Q: What does ML-r²SCAN give for Ac12Mg2N10F7 (P6mm)?
A: The states at the Fermi level is 0.121 per eV per atom.

Task: estimate the ML-r²SCAN result for NbOsIrZn (F-43m, #216).
Answer: states at the Fermi level 0.0566 per eV per atom

Q: What does ML-r²SCAN give for ZrPdAs2 (P4/nmm, #129)?
A: The states at the Fermi level is 0.356 per eV per atom.

Q: What does ML-r²SCAN give for Zn3AsS (P21/m, #11)?
A: The states at the Fermi level is 0.106 per eV per atom.

Q: What does ML-r²SCAN give for Mn2Ru7 (P-3m1, #164)?
A: The states at the Fermi level is 0.88 per eV per atom.

Task: estimate the ML-r²SCAN result for In2IrMn2 (P4/mbm, #127).
Answer: states at the Fermi level 0.377 per eV per atom

Q: What does ML-r²SCAN give for Sc5AuSi (P4/mmm, #123)?
A: The states at the Fermi level is 0.710 per eV per atom.

Task: estimate the ML-r²SCAN result for Sc2MgIr2In3 (Cm).
Answer: states at the Fermi level 0.500 per eV per atom

Q: What does ML-r²SCAN give for SrAl4Pt8 (I4/mmm, #139)?
A: The states at the Fermi level is 0.330 per eV per atom.

Q: What does ML-r²SCAN give for Th2Pt17 (R-3m, #166)?
A: The states at the Fermi level is 0.91 per eV per atom.

Q: What does ML-r²SCAN give for Fe2Co2Au3 (Cmmm, #65)?
A: The states at the Fermi level is 0.458 per eV per atom.

Q: What does ML-r²SCAN give for La8AgGa2 (Immm, #71)?
A: The states at the Fermi level is 1.07 per eV per atom.